Predictions of a model fitted to DFT for materials that may not exist (not calculations).

Calculations on a substitutional Sm impurity at the W site in WO3 (P2_1/c) (growth conditions giving the lowest defect formation energy) with ML-r2SCAN with HSE06 band edges (remark: further charges may be stable) yield an E_f(q = -1, E_F = E_VBM) of 6.54 eV. Calculations on K4GeSiTe6 (P1) with ML-DFT-HSE06 yield an estimated fundamental gap including spin–orbit effects of 1.52 eV.